According to ML-r2SCAN meta-GGA, the (11-20) surface plane of TlAl2Cr3S8 (thallium aluminum chromium sulfide) (space group R3m) has a ΔE_NH3* (r2SCAN) of -1.49 eV. According to ML-r2SCAN+rVV10 with HSE06 band edges, the cubic Fe3O4(100)/trigonal Ce2N2Se(01-11) contact (remark: this method failed a lab check) has an n-type Schottky barrier height of 0.54 eV. At the ML-DFT (PBEsol) level, ordered Al0.5In0.5FeCuGe2 (space group P1) shows a G of 54 GPa. According to ML-r2SCAN meta-GGA, NaScV2O7 (space group R-3) has a G of 28.8 GPa. According to ML-r2SCAN with hybrid band edges, the Ge/a-B0.8P0.2O1.5 interface (remark: a learned potential made the glass; this method failed a lab check) has a conduction-edge offset (B0.8P0.2O1.5 relative to Ge) of 4.90 eV. At the ML-HSE06 + SOC level, Hg0.1875Cd0.6875Mg0.125Se/AlAs0.4375Sb0.5625 on InP(001) (remark: this method failed a lab check) shows a ΔE_v (Hg0.1875Cd0.6875Mg0.125Se relative to AlAs0.4375Sb0.5625) of -0.85 eV. At the ML-r2SCAN meta-GGA level, V_Ti (q = 0) in ordered TiGe0.125Si0.875 (space group P-1) (Ti-rich) shows a formation energy E_f of 2.99 eV. At the ML model of a dielectric-dependent hybrid + SOC level, the NaNbO3/BiAlxSc1−xO3 (x = 0.25) heterojunction (substrate: LaGa0.5Sc0.5O3(001)) (remark: this method failed a lab check) shows a ΔE_c (BiAl0.25Sc0.75O3 relative to NaNbO3) of 0.89 eV.